Estimates, from a fitted model

# ML-estimated energy gap [electron-volts]; ML-estimated ε_0; ML-estimated electronic permittivity; ML-estimated Debye temperature θ_D [K]; ML-estimated highest phonon frequency [cm-1]
Ca<sub>2</sub>Si<sub>0.7</sub>Ge<sub>0.3</sub>B<sub>2</sub>O<sub>7</sub>: 6.62 9 2.91 703 1240
Ga1 S3 Se1 V1: 1.49 10 6.6 234 470
F1 Fe1 S4 Sr3: 1.41 13 5.0 295 413
NaSiYb<sub>0.76</sub>Sc<sub>0.24</sub>S<sub>4</sub>: 2.40 10 4.61 272 565
Rb<sub>0.6</sub>K<sub>0.4</sub>ScS<sub>2</sub>: 3.10 13 5.0 339 353
Cl14 S6 Se3 Te2: 2.37 7.1 4.34 148 517
Au4 Na4 Si19: 0.90 16 13.1 351 463
Ce1 O2 Se1 Y1: 2.35 18 4.86 332 433
S6 Sn1 V2: 0.61 27 13.1 283 395
Cs3Nb6SCl17: 1.24 7.3 4.90 195 449
BaGa4Te7: 1.48 14 8.2 184 244
Zn<sub>0.35</sub>Mg<sub>0.65</sub>WO<sub>4</sub>: 4.08 13 4.19 417 926
BaZnGeS4 (Ama2): 3.53 9 4.78 255 440
Cs<sub>0.85</sub>Rb<sub>0.15</sub>SmGeSe<sub>4</sub>: 2.25 11 5.5 163 293
F1 Lu1 O1 (P4/nmm): 7.09 13 3.17 375 571
Gd0.4Eu1.6O3: 3.83 16 4.12 355 589
Mn<sub>0.8</sub>Al<sub>0.2</sub>O<sub>2</sub>: 1.43 18 7.0 708 787
Ba1 Br4 O18 Pd1 W3: 2.17 9 3.85 219 957
Cr1 Sb1 Te3: 0.08 32 20.4 178 222
BiAg0.9Cs0.1OSe: 0.97 100 11.1 195 405
Dy1 O3 Rh1 (Pnma): 1.82 15 6.8 423 644
Au1 Br4 N1 O2: 1.98 6.4 5.3 111 1233
Al2 Ba1 S4: 5.01 9 4.20 291 525
K3 O14 P2 V3: 2.19 10 3.32 385 1176